Estimates, from a fitted model

For each compound: ML-estimated enthalpy of formation ΔH_f [eV/at.]; ML-estimated Debye temperature Θ_D [K]; ML-estimated melting point T_m [K]; ML-estimated isotropic shear modulus [GPa]
AsRu3 is -0.10 330 1600 90
YMg2SbF12 is -3.41 370 1100 31
Ag5Pb2 is 0.03 150 760 18
K4Zn3F10 is -2.88 410 1100 32
GeSb2 is -0.03 210 800 23
K0.99Rb0.01ZrF5 is -3.80 290 850 17
Ca3O4 is -2.89 550 1900 58
LiErH4 is -0.57 480 1100 46
SrTm2CuO5 is -3.12 410 2200 70
Co0.188Ni0.752O is -1.27 560 2000 90
BiS0.79Se0.21Cl is -0.70 160 790 15
NaClF4 (I4/mcm) is -1.45 230 350 9
NH4In(SeO4)2 is -0.98 280 650 15
GdPt5 is -0.58 260 2200 80
Al5Ga3 is -0.03 340 580 29
CeBiI4S is -1.15 120 890 9